Neither calculated nor measured, every value below is a machine-learned model's estimate of what the named method would find. Some random noise has been added.

The segregation energy (best interface site versus semiconductor bulk, negative values favour pile-up) that surrogate r2SCAN assigns to an interface between GdSi and SiGe(001) containing the F_i defect (remark: an idealized interface) is -3.20 eV.
For the pair binding energy of interstitial Pd paired with H at a site normally held by O at nearest-neighbour distance in BeO (P63mc) (remark: all defects neutral), surrogate HSE06 yields 7.2 eV.
The surrogate r2SCAN+rVV10 number for the relaxed separation work (lower of the values for leaving the impurity on the film or on the substrate) of Fe2P-type Pd2Si(0001) coated with Cu(111), with 11.1 atoms/nm² of C at the boundary (remark: this method has passed no lab check, and failed one on pairs that react) is 1.47 J/m2.
The predicted defect binding energy (pair and separate parts all uncharged, positive means bound) for the Sc-on-Ge substitution in the first coordination shell of the In-on-Ge substitution in SiGe (F-43m), using surrogate HSE06, is 0.39 eV.
Within surrogate r2SCAN, the segregation energy per dopant atom for a single Zn interstitial at the Si(001) face beneath a layer of Ti2In5 (remark: an idealized interface) comes to -2.0 eV.
